Estimates, from a fitted model

ML-estimated lattice constant c [Å]:
AgNiF6 [R-3] | 12.97
tetragonal S(SiRh)2 [No. 127] | 7.12
rhombohedral LiCeS2 [No. 166] | 14.62
tetragonal Ce2SnSi2 [No. 127] | 6.90
tetragonal Pb2PS6 [No. 137] | 9.34
tetragonal AlTlTe2 [No. 140] | 6.74
Sr2AsI [R-3m] | 27.25
Ni0.981Fe0.016Co0.004S0.95Se0.05 [R3m] | 6.91